Machine-learning estimates, not calculations

[ML-predicted HSE] m-hafnium oxide, Sc(Hf)–N(i) complex: binding energy (positive if they attract) (Fermi level at the host's own trapped hole's level) = 0.79 eV